Estimates for ideal, clean interfaces

Crystal; Theory; Remark; Work of separation [J/m²]
P-62m Pd2Si(10-10) on Pmc21 AlGaN2(010) [wurtzite (10-10)]; surrogate r2SCAN+rVV10; this method failed a lab check: work of separation; 2.33